At the ML-HSE level, PdCaRa3O6 (R-3c) shows an ε_inf of 4.4. At the ML-r²SCAN level, the (112) surface of CaYAu6 (P4/mmm) shows a *CO adsorption energy ΔE from r2SCAN of -0.8 eV. According to ML-r2SCAN+rVV10, amorphous Sb37Si31Te32 (remark: a learned potential made the glass) has a material density of 5.0 g/cc. According to ML-r2SCAN+rVV10, P21/c Ba2TiO4(10-1) on Cmcm CrB(010) (remark: this method failed a lab check) has a work of separation of 1.7 J/m^2. According to ML-HSE, HoNaP2O7 (P2) has an ε_inf of 2.5. At the ML-HSE06+SOC level, In0.75Al0.25P0.75Sb0.25/In0.5Al0.3125Ga0.1875P on InP(001) (remark: this method failed a lab check) shows a band offset CBM(second layer) − CBM(first layer) of 0.1 eV. According to ML-r²SCAN, a (0 1 0)-oriented surface of Ga2Ge2O7 (P2_1/c) has a specific surface energy of 0.8 J/m^2. According to ML-HSE06+SOC, In0.25Al0.75As/In0.3125Ga0.6875As on GaP0.625Sb0.375(001) (remark: this method failed a lab check) has a band offset VBM(first layer) − VBM(second layer) of -0.4 eV. At the ML-r²SCAN level, amorphous yttrium hafnium tellurium sodium oxide (Hf/(Y+Hf+Te+Na) = 0.3, Te/(Y+Hf+Te+Na) = 0.09, Na/(Y+Hf+Te+Na) = 0.08) (remark: a learned potential made the glass) shows an ε_s of 18. According to ML-r2SCAN+rVV10 with HSE06 band edges, the trigonal CaMg2Bi2 (0001)/tetragonal CuAlSe2 (101) heterojunction has a band offset VBM(film) − VBM(substrate) of 1.6 eV. According to ML-HSE, SnThTl2Te4 (P2/m) has a predicted E_gap of 1.0 eV. At the ML-r2SCAN+rVV10 with HSE06 band edges level, As on S's site in CuCoHfS4 (Imma) (in the growth that favours it most) (remark: further charges may be stable) shows a formation energy for E_F in the middle of the band gap of 1.5 eV.